Surrogate-model predictions (not simulated directly)

With ML-r2SCAN+rVV10, we obtain for the PbBi₂Se₄ homobilayer (remark: this method failed a lab check) an ideal work of separation of 0.294 J/m2.
Calculations on the (1 0 0) surface plane of Tl₂ZnPdF₆ [P4/mmm] with ML-r2SCAN yield an IP of 5.91 eV.